Machine-learning estimates, not calculations

Crystal & Symmetry & System & Functional & Result \\
\hline
YOF & - & +2 state of interstitial Ru, rhombohedral & ML-r2SCAN & migration barrier 2.62 eV \\
rutile SnO2 & - & Te_O-V_O pair carrying total charge +2 & estimated HSE06 & diffusion barrier 2.72 eV \\
Ti & - & vacancy-assisted S on Ti sites (with V_Ti), hcp & estimated r2SCAN & energy barrier for diffusion (excluding formation) 1.02 eV \\
BeO & P63mc & N migration by the interstitial mechanism, wurtzite, charge +1 & estimated r2SCAN & migration barrier 2.18 eV \\
TiO2 & - & interstitial Sn [+2], anatase & ML-predicted HSE06 & kinetic barrier to long-range diffusion 1.29 eV \\
AlN & P63mc & vacancy-mediated Te diffusion, wurtzite, on N's site, paired with a vacancy of N, charge +2 & ML-HSE06 & migration barrier 4.7 eV \\
zinc-blende InP & - & Sr_In–V_In pair with charge -4 & estimated HSE06 & energy barrier for diffusion (excluding formation) 2.07 eV \\
β-Ga2O3 & - & interstitial Mo with charge 0 & ML-estimated r2SCAN & migration barrier 1.02 eV \\
rhombohedral LaAlO3 & - & interstitial Au [+2] & ML-estimated r2SCAN & migration barrier 1.84 eV \\
SiC & - & S on C moving with a neighbouring V_C carrying total charge 0, 3C & surrogate r2SCAN & hopping barrier for long-range diffusion 4.24 eV \\
GaP & F-43m & Sn_int with charge 0, zinc-blende & surrogate HSE06 & rate-limiting migration barrier 0.89 eV \\
Pt & Fm-3m & vanadium migration by the vacancy mechanism, fcc, on Pt's site, paired with a vacancy of Pt & estimated DFT-r2SCAN & migration barrier 1.2 eV \\
zinc-blende ZnS & - & Mo atom at an interstitial site with charge 0 & surrogate r2SCAN & kinetic barrier to long-range diffusion 1.07 eV \\
TaC & Fm-3m & vacancy-mediated La diffusion, rock-salt, on Ta's site, paired with a vacancy of Ta & estimated r2SCAN & migration barrier 5.03 eV \\
zinc-blende ZnTe & - & S_Te–V_Te complex in charge state 0 & ML-predicted r2SCAN & energy barrier for diffusion (excluding formation) 2 eV \\
Y2O3 & Ia-3 & Hf migration by the vacancy mechanism, bixbyite, on Y's site, paired with a vacancy of Y, charge -2 & ML-predicted HSE06 & migration barrier 3.18 eV \\
ZrO2 & - & diffusing Mn interstitials carrying total charge +3, tetragonal & surrogate r2SCAN & migration barrier 2.11 eV \\
wurtzite ZnO & - & H interstitial in charge state -1 & ML-r2SCAN & energy barrier for diffusion (excluding formation) 1.12 eV \\
HfO2 & - & N substituting O and migrating via a O vacancy in charge state +1, polar orthorhombic & ML-r2SCAN & rate-limiting migration barrier 1.32 eV \\
GeO2 & P42/mnm & Pt interstitial, q = 0, rutile & estimated r2SCAN & migration energy 0.81 eV \\
AlAs & F-43m & La_int carrying total charge +3, zinc-blende & surrogate HSE06 & diffusion barrier 1.64 eV \\
Si & - & Sn atom at an interstitial site, q = +1, diamond-cubic & ML-HSE06 & migration barrier 1.1 eV \\
GaN & - & interstitial W atom in the +6 charge state, wurtzite & estimated HSE06 & kinetic barrier to long-range diffusion 2.24 eV \\
ZrSiO4 & I41/amd & migration of interstitial arsenic, zircon-type, charge -1 & estimated r2SCAN & migration barrier 0.64 eV \\